Calculated results with some random noise added

HfO2 (Pca21), W_Hf substitution; approximate HSE06; energy of the +2/+1 transition above the valence band top: 2.65 eV